Machine-learning estimates, not calculations

ML-predicted HSE06 hybrid DFT predicts that a nearest-neighbor Y_Si–N_i pair in alpha-quartz O2Si (remark: shallow levels aren't counted) has a transition level above valence band (+1/0) of 1.92 eV.
surrogate HSE06 hybrid DFT predicts that Zr on Hf's site next to interstitial Ni in HfO2 (space group Pca21) (remark: shallow levels aren't counted) has a transition level above valence band (0/-1) of 5.22 eV.
estimated HSE06 hybrid DFT predicts that a nearest-neighbor Ni_Si–O_C pair in 4H-CSi (remark: shallow levels aren't counted) has a transition level above valence band (+1/0) of 1.03 eV.
surrogate HSE06 hybrid DFT predicts that Ba on Al's site next to Sr on Al's site in alpha-Al2O3 (space group R-3c) (remark: shallow levels aren't counted) has a transition level above valence band (+1/0) of 1.11 eV.
surrogate HSE06 hybrid DFT predicts that a nearest-neighbor Hf_Zr–Cu_i pair in monoclinic O2Zr (space group P21/c) (remark: shallow levels aren't counted) has a transition level above valence band (+3/+2) of 0.52 eV.
ML-estimated HSE06 hybrid DFT gives a nearest-neighbor F_N–Fe_i pair in wurtzite GaN (space group P63mc) (remark: shallow levels aren't counted) a transition level above valence band (+2/+1) of 2.38 eV.
surrogate HSE06 hybrid DFT predicts that a nearest-neighbor Nb_Ga–Zr_Ga pair in β-Ga2O3 (space group C2/m) (remark: shallow levels aren't counted) has a transition level above valence band (+3/+2) of 2.46 eV.